Machine-learning estimates, not calculations

hexagonal V$_{2}$AlC(0001) on a L12 Ni$_{3}$Si(111) substrate
functional: ML-predicted r2SCAN+rVV10
separation work: 5.5 J m⁻²

tetragonal HfH$_{2}$(112) on a cubic Ge(111) substrate
functional: ML-predicted r2SCAN+rVV10
remark: this method failed a lab check: work of separation
separation work: 2.1 J m⁻²

trigonal MgCl$_{2}$(0001) on a monoclinic HgCdO$_{2}$(010) substrate
functional: ML-predicted r2SCAN+rVV10
separation work: 0.3 J m⁻²

I41/a CaZnF4(112) on P-6m2 GaSe(0001)
functional: ML-predicted r2SCAN+rVV10
separation work: 0.3 J m⁻²

Pm-3m TmMg(110) on P63/mmc NiSb(10-10)
functional: ML-predicted r2SCAN+rVV10
separation work: 2.7 J m⁻²

Pnma NiGe(001) on P-4m2 CdZnTe2(100) [zincblende (110)]
functional: ML-predicted r2SCAN+rVV10
remark: this method failed a lab check: work of separation
separation work: 0.8 J m⁻²

TaN(10$\bar{1}$0) [P$\bar{6}$2m] on a C15 YNi$_{2}$(110) substrate
functional: ML-predicted r2SCAN+rVV10
separation work: 4.2 J m⁻²

orthorhombic TiSi(210) on a tetragonal CoPt(001) substrate
functional: ML-predicted r2SCAN+rVV10
separation work: 4.1 J m⁻²

cubic LiZn(111) on a rhombohedral CaCN$_{2}$(01$\bar{1}$2) substrate
functional: ML-predicted r2SCAN+rVV10
remark: this method failed a lab check: work of separation
separation work: 0.8 J m⁻²

rutile RuO$_{2}$(110) on a tetragonal Ba$_{2}$ZrO$_{4}$(110) substrate
functional: ML-predicted r2SCAN+rVV10
remark: this method failed a lab check: work of separation
separation work: 1.4 J m⁻²

TaN(10$\bar{1}$1) [P$\bar{6}$m2] on a hexagonal WC(10$\bar{1}$1) substrate
functional: ML-predicted r2SCAN+rVV10
separation work: 6.5 J m⁻²

cubic InAs(110) on a cubic CaSe(100) substrate
functional: ML-predicted r2SCAN+rVV10
separation work: 0.5 J m⁻²

orthorhombic Y$_{3}$Ge$_{5}$(011) on a tetragonal FeNi(100) substrate
functional: ML-predicted r2SCAN+rVV10
separation work: 3 J m⁻²

hexagonal Sr(0001) on an orthorhombic VB(010) substrate
functional: ML-predicted r2SCAN+rVV10
separation work: 2.2 J m⁻²

hexagonal Zr(0001) on a tetragonal BaTiO$_{3}$(110) substrate
functional: ML-predicted r2SCAN+rVV10
remark: this method failed a lab check: work of separation
separation work: 2.6 J m⁻²

orthorhombic perovskite-type CaSnO$_{3}$(001) with a Pb(001) overlayer
functional: ML-predicted r2SCAN+rVV10
remark: this method failed a lab check: a work of adhesion's change between two substrates
ideal work of separation (W$_{sep}$): 0.7 J m⁻²